- tetragonal PtCuAu2 [P4/mmm, tetragonal]: ML-r2SCAN meta-GGA ρλ product along the least favorable axis 10 ×10⁻¹⁶ Ω m²
- monoclinic KRbYF5 [C2/c, monoclinic]: ML-r²SCAN shifted to the HSE06 gap Abbe number Vd 95